Estimated by a model fitted to DFT

According to estimated hybrid DFT (HSE06), the Ni<sub>Si</sub>–F<sub>i</sub> center in 4H-SiC (space group No. 186) has an association energy ((Ni<sub>Si</sub>–F<sub>i</sub>)<sup>0</sup> from Ni<sub>Si</sub><sup>-</sup> + F<sub>i</sub><sup>+</sup>, positive if bound) of 1.61 eV.